Formula & Case & Theory & Solution energy referenced to the solute's elemental chemical potential [eV] \\
\hline
alpha-Ta & isolated Ag solute atom & ML-r2SCAN & 1.0 \\